Estimates, from a fitted model

ML-estimated band gap E_g [electron-volts]:
CoC₂S₂O₂ | 2.83
SbS0.8Se0.2I | 1.80
Cu1.5Na0.5ZnSnSe4 | 1.18
K2PbTe4Zr | 1.00
Co₂ZnS₄ | 0.96
FeTi₂O₄ | 1.08
Ag₃B₆ClO₁₀ | 3.95
K2Ho4Ag3As3O13 | 3.15
AlNb₃Te₆ | 0.10
monoclinic Hf₀.₈Zr₀.₂O₂ (P2₁/c, no. 14) | 5.31
Ir₃VNa₇O₁₂ | 0.74
SnAlCsSe₄ | 2.37
LaYbNbCoO7 | 2.47
Y₀.₀₁Tm₀.₉₉O₂ | 5.13
Nd5Cr2O12 | 1.48
Ca0.95Sr0.05Mg2AlN3 | 3.56
Li3NiPCO7 (P21/m) | 4.77
Sr3Pr2Al4S12 | 3.56
orthorhombic InSmCa₂Te₅ (Cmc2₁, no. 36) | 1.36
Ca₀.₉Ba₀.₁IrO₃ | 0.22
Ce₀.₈Tb₀.₂Tl₂P₂S₇ | 2.34
HgAl4Se7 | 2.59
V₂Cs₃SbSe₁₁ | 1.18
AgAlI₄ | 3.99